Output of a DFT surrogate for materials that may not exist (not calculations).

When Ag2GeSiSe4 [Pmn21] is calculated with ML-r²SCAN+rVV10 and r²SCAN, the largest ω<sub>LO</sub> among the polar modes is 435 cm-1. We ran ML-r²SCAN on triclinic La<sub>4</sub>O<sub>12</sub>Zr<sub>3</sub> [P1] and found that its largest ω<sub>LO</sub> among the polar modes is 703 cm-1.